These calculated values have been blurred a little, so none is exact.

Checked the approximate r²SCAN+rVV10 with HSE06 band edges VBO (film − the substrate) for the Ag3AsS4(110) [Pmn2_1]/K2PtCl6(100) [Fm-3m] heterojunction and got 0.67 eV.
The approximate r²SCAN (Ansatz, on a learned potential's structure, grain ang: 15, mesh ang: 42, relaxed ang: 9) GB segregation energy E_seg per defect for the Σ3(112) GB in W with interstitial C at site 1 in a 2× supercell is about -1.37 eV.
For the 3D migration barrier of F migration by the interstitial mechanism in Cu2O (Pn-3m, cuprite, charge -1) (remark: The lowest form's or the saddle's largest moves, in the smaller cell and then in HSE06, add up to over 0.8 Å, so HSE06's value is less sure), approximate DFT-r2SCAN yields about 0.49 eV.
Here the (2+/1+) charge transition level above the VBM for a vacancy of Al next to a vacancy of O in α-Al2O3 (R-3c) (remark: the host may rearrange around v_Al–v_O(+2)) is given by approximate DFT-HSE06 as 0.9 eV.
